ML-r2SCAN+rVV10 predicts that LiAlSnSe₄ (I-4, #82) has a hole effective mass of 1.2 m₀.

ML-r2SCAN predicts that Ba2YNbO6 (Fm-3m) has a hole effective mass of 2.3 m₀.

ML-r2SCAN gives BiSb3O6 (P-1) a hole effective mass of 2.5 m₀.

ML-r2SCAN+rVV10 gives ordered CdI₁.₅Br₀.₅ (Pmm2, #25) a hole effective mass of 1.0 m₀.

ML-r2SCAN predicts that Y₂GeO₄(CO₃) (P-1, #2) has a hole effective mass of 7 m₀.

ML-r2SCAN+rVV10 predicts that Mg(BrO₃)(OH) (Cc, #9) has a hole effective mass of 6 m₀.

ML-r2SCAN+rVV10 gives SrBeCl₄ (P-3m1, #164) a hole effective mass of 2.7 m₀.

ML-r2SCAN gives YVO₄ (P4/nbm, #125) a hole effective mass of 3.1 m₀.

ML-r2SCAN+rVV10 predicts that Sr3AlP3 (Pnma) has a hole effective mass of 1.0 m₀.

ML-r2SCAN+rVV10 predicts that C₁₂H₁₆K₂N₁₂O₁₆Ni (C2/m, #12) has a hole effective mass of 15 m₀.

ML-r2SCAN+U gives Ac2Pa2Al6Fe3O20 (P2/m) a hole effective mass of 24 m₀.

ML-r2SCAN+rVV10 gives Cs₂PaUS₆ (Fm-3m, #225) a hole effective mass of 0.7 m₀.